Rough figures, taken from calculations and perturbed at random

Compound  Symmetry  System  Theory  Remark  Result
alpha-GaN  -  Si on Ga's site next to Si on Ga's site  approximate HSE06  -  binding energy (positive if they attract) (between neutral defects) -0.93 eV
bixbyite Y2O3  -  Hf atom occupying an Y site paired with a vacancy on the O site  approximate HSE06  -  binding energy (positive if they attract) (Hf_Y(+1) + v_O(0) → Hf_Y–v_O(+1)) 0.56 eV
zinc-blende GaSb  -  nearest-neighbour configuration of a vacancy left by a missing Sb atom and Ga at a site normally held by Sb  approximate HSE06  Ga_Sb–v_Sb(0) may not be converged; Ga_Sb–v_Sb can rearrange into a lower defect; Ga_Sb(-1) may not be converged; v_Sb can rearrange into a lower defect  binding energy associated with Ga_Sb(-1) + v_Sb(+1) → Ga_Sb–v_Sb(0) 0.7 eV
alpha-quartz SiO2  P3221  nearest-neighbour configuration of Mg substituting for Si and the S_O substitutional defect  approximate HSE06  the host may rearrange around Mg_Si(0)  binding energy for Mg_Si(0) + S_O(0) → Mg_Si–S_O(0) 3.66 eV